Estimated by a model fitted to DFT

## m-hafnium dioxide, S<sub>O</sub>-Y<sub>Hf</sub> associate
surrogate HSE results
remark: shallow levels aren't counted
double acceptor level (-/2-) above E<sub>v</sub>: 5.67 eV

## diamond-cubic elemental silicon, diffusion of interstitial B, q = 0
estimated HSE results
migration barrier: 0.83 eV

## monoclinic zirconium oxide (P2<sub>1</sub>/c, No. 14), Sc<sub>Zr</sub>-V<sub>Zr</sub> associate
surrogate HSE results
remark: shallow levels aren't counted
transition level (3-/5-) above E<sub>v</sub>: 2.26 eV

## alpha-quartz silicon dioxide (P3<sub>2</sub>21, No. 154), Mg<sub>Si</sub>-Sc<sub>Si</sub> associate
estimated HSE results
remark: shallow levels aren't counted
double acceptor level (-/2-) below E<sub>c</sub>: 3.76 eV

## rhombohedral lithium metatantalate, diffusion of interstitial Zr, q = +4
ML-predicted HSE results
migration barrier: 3.51 eV

## monoclinic hafnium zirconate (HfZrO<sub>4</sub>) (Pc, No. 7), Fe<sub>Zr</sub>-V<sub>O</sub> associate, compositionally ordered alloy
ML-predicted HSE results
pairing energy for Fe<sub>Zr</sub><sup>-</sup> + V<sub>O</sub><sup>2+</sup> ⇌ (Fe<sub>Zr</sub>–V<sub>O</sub>)<sup>+</sup> (energy cost of separating the pair): 0.88 eV

## 4H-carborundum, Ge<sub>Si</sub>-Te<sub>Si</sub> associate
ML-HSE results
pairing energy for Ge<sub>Si</sub><sup>0</sup> + Te<sub>Si</sub><sup>+</sup> ⇌ (Ge<sub>Si</sub>–Te<sub>Si</sub>)<sup>+</sup> (energy cost of separating the pair): -0.06 eV

## sapphire (aluminium oxide), Se<sub>O</sub>-V<sub>Al</sub> associate
estimated HSE results
pairing energy for Fermi level at the conduction band minimum (energy cost of separating the pair): 1.17 eV

## cubic Sc2O3 (Ia-3), La on Sc's site next to a vacancy of Sc
ML-HSE results
remark: shallow levels aren't counted
acceptor level (0/-) below E<sub>c</sub>: 3.87 eV

## zircon-type hafnium orthosilicate, Ta<sub>Si</sub>-Zn<sub>Hf</sub> associate
surrogate HSE results
remark: shallow levels aren't counted
donor level (+/0) above E<sub>v</sub>: 0.68 eV

## wurtzite gallium(III) nitride, diffusion of interstitial Zn, q = 0
estimated HSE results
migration barrier: 0.74 eV

## monoclinic indium gallium zinc oxide (InGaZnO<sub>4</sub>) (P2/m, No. 10), Ag<sub>In</sub>-Sr<sub>Ga</sub> associate, compositionally ordered alloy
estimated HSE results
remark: shallow levels aren't counted
triple acceptor level (2-/3-) above E<sub>v</sub>: 1.83 eV

## monoclinic gallia, Cu<sub>Ga</sub>-Nb<sub>Ga</sub> associate
estimated HSE results
pairing energy for neutral pair from neutral constituents (energy cost of separating the pair): 3.61 eV

## zinc blende cadmium(II) telluride, diffusion of interstitial W, q = +6
surrogate HSE results
migration barrier: 1.76 eV

## sphalerite (zinc(II) sulfide), C<sub>Zn</sub>-P<sub>Zn</sub> associate
estimated HSE results
pairing energy for C<sub>Zn</sub><sup>2-</sup> + P<sub>Zn</sub><sup>-</sup> ⇌ (C<sub>Zn</sub>–P<sub>Zn</sub>)<sup>3-</sup> (energy cost of separating the pair): 0.24 eV

## rutile stannic oxide, Si<sub>Sn</sub>-V<sub>Sn</sub> associate
ML-HSE results
remark: shallow levels aren't counted
transition level (3-/4-) above E<sub>v</sub>: 2.61 eV

## tungstenite (tungsten disulphide) (P6<sub>3</sub>/mmc, No. 194), Cu<sub>W</sub>-In<sub>W</sub> associate
ML-estimated HSE results
remark: shallow levels aren't counted
triple acceptor level (2-/3-) above E<sub>v</sub>: 0.99 eV

## antiferrodistortive strontium titanium oxide, B<sub>Sr</sub>-W<sub>Ti</sub> associate
surrogate HSE results
remark: shallow levels aren't counted
donor level (+/0) below E<sub>c</sub>: 0.23 eV

## wurtzite beryllia (P6<sub>3</sub>mc, No. 186), F<sub>O</sub>-Sc<sub>Be</sub> associate
surrogate HSE results
pairing energy for F<sub>O</sub><sup>-</sup> + Sc<sub>Be</sub><sup>-</sup> ⇌ (F<sub>O</sub>–Sc<sub>Be</sub>)<sup>2-</sup> (energy cost of separating the pair): 3.38 eV

## bixbyite indium sesquioxide, C<sub>O</sub>-Ta<sub>In</sub> associate
ML-estimated HSE results
remark: shallow levels aren't counted
transition level (8+/6+) above E<sub>v</sub>: 0.88 eV

## cuprite dicopper oxide, Ag<sub>Cu</sub>-Ta<sub>Cu</sub> associate
ML-predicted HSE results
pairing energy for neutral pair from neutral constituents (energy cost of separating the pair): 0.18 eV

## zinc-blende GaAs (F-43m), In on Ga's site next to interstitial N
ML-predicted HSE results
pairing energy for In<sub>Ga</sub><sup>0</sup> + N<sub>i</sub><sup>+</sup> ⇌ (In<sub>Ga</sub>–N<sub>i</sub>)<sup>+</sup> (energy cost of separating the pair): 0.1 eV

## wurtzite AlN (P63mc), Fe on Al's site next to In on Al's site
ML-HSE results
remark: shallow levels aren't counted
acceptor level (0/-) above E<sub>v</sub>: 3.38 eV

## argutite (germanium oxide), Cd<sub>Ge</sub>-Cr<sub>i</sub> associate
surrogate HSE results
pairing energy for Fermi level at the conduction band minimum (energy cost of separating the pair): 1.01 eV